Output of a DFT surrogate for materials that may not exist (not first-principles results)

Q: What does an ML model of a dielectric-dependent hybrid + spin-orbit coupling give for the PbTi₀.₇₅Zr₀.₂₅O₃/Bi₀.₅Y₀.₅ScO₃ heterojunction, strained to SrSnO₃ (001) (remark: this method failed a lab check)?
A: The valence band offset ΔE_v (positive if lower in Y₀.₅Bi₀.₅ScO₃) is 0.1 eV.